Estimates for ideal, clean interfaces

With ML-predicted r²SCAN+rVV10, we obtain for P4/mmm MnAl(001) on Pmmn RuB2(110) a work of separation of 4.16 J/m².
With ML-predicted r²SCAN+rVV10, we obtain for Im-3m Nb(110) on Im-3m Li(111) a work of separation of 1.79 J/m².